Formula, Space group, Case, Method, Remark, Result
Be4S5, "C2/c, monoclinic", -, "ML-HSE06 with spin-orbit coupling where it matters, averaged at 300 K, over all directions", -, HSE06 mean hole effective mass mh* 0.7 m0
langasite-type BTGS(10-10) slab, -, -, ML-r²SCAN, -, IP 5.7 eV
Ru4TlSb9Te3, "R3, rhombohedral", lead dopant on a thallium site, ML-r2SCAN with HSE06 band edges, further charges may be stable, acceptor ionization energy (0/−) 0.5 eV
CsWMoO6F, "P1, triclinic", -, "ML-HSE06 with spin-orbit coupling where it matters, over all directions", -, effective mass of electrons 2.1 m0
dicalcium germanide, "P-62m, hexagonal", -, ML-r²SCAN, -, electron-phonon resistivity at 300 K 102 μΩ·cm
junction between β-Al0.75In0.5Ga0.75O3 and β-(Al0.125Ga0.875)2O3 (substrate: β-In0.25Ga1.75O3(010)), -, -, an ML model of a dielectric-dependent hybrid+SOC, this method failed a lab check, ΔEv (β-Al0.75In0.5Ga0.75O3 relative to β-Al0.25Ga1.75O3) 0.0 eV
MgCuO2(001) slab, "P4/nmm, tetragonal", -, ML-r2SCAN+U, -, IP 4.7 eV
Si0.24Se0.48S0.28 glass, -, -, ML-r2SCAN+rVV10, a learned potential made the glass, volumetric mass density 3.0 g cm⁻³
amorphous Sb44Te49Ag7, -, -, ML-r²SCAN, a learned potential made the glass, static relative permittivity εr 42
RbNdTh3Te3Se5, "P21, monoclinic", -, ML-HSE, -, optical dielectric constant 6.4
ZrMoPd, "Pnma, orthorhombic", "Mo_Zr + Zr_Mo antisite pair, charge: 0", ML-r²SCAN, -, total energy change on exchanging the positions of two nearby atoms 1.3 eV
1L-TiS3/Ga(010), -, -, ML-r2SCAN+rVV10, -, work per unit area to rigidly separate the interface 1.0 J m-2
Ga(010) on LaInO3(100) (orthorhombic perovskite structure), -, -, ML-r2SCAN+rVV10, this method failed a lab check, work of separation 1.4 J m-2
amorphous Ge49Co48Al3 oxynitride with 10% N, -, -, ML-r2SCAN+rVV10, a learned potential made the glass, volumetric mass density 4.7 g cm⁻³
RbPbF3, R3c, -, ML-HSE, -, optical dielectric constant 2.5
Mg3WP4, "P-1, triclinic", -, ML-r²SCAN, without LO-TO splitting, highest-frequency Γ mode without LO–TO splitting 452 1/cm
"amorphous SiO2/HfO2 with a mixed-oxide dipole layer (50% C, 50% Ta)", -, -, ML-r²SCAN, a learned potential made the glass; this method failed a lab check; the HfO2 is largely crystalline, threshold voltage shift ΔVth -0.41 V
Tl2PbZrS4, "C2/c, monoclinic", -, ML-HSE, -, optical dielectric constant 9
P2/c InTaO4(110) on P-62m CaP(10-10), -, -, ML-r2SCAN+rVV10, this method failed a lab check, work of separation 1.9 J m-2
RaSnGe3O9, "P-6c2, hexagonal", -, ML-r2SCANh, without LO-TO splitting, highest-frequency Γ mode without LO–TO splitting 932 1/cm
Sc5MgAg6, "Immm, orthorhombic", -, ML-r²SCAN, -, plasma energy ħω_p 3.9 eV
junction between In0.875Ga0.125As0.8125P0.1875 and GaSb (substrate: GaAs0.375Sb0.625(001)), -, -, ML-HSE06+SOC, this method failed a lab check, ΔEc (GaSb relative to In0.875Ga0.125As0.8125P0.1875) 0.9 eV
CsLaTeSeO8(110) slab, "P-1, triclinic", from the bulk band edges, ML-r²SCAN, -, IP 6.7 eV
Si–a-Al0.6Y0.4O1.5 interface, -, -, ML-r2SCAN with hybrid band edges, a learned potential made the glass; this method failed a lab check, conduction band discontinuity (Al0.6Y0.4O1.5 minus Si) 1.7 eV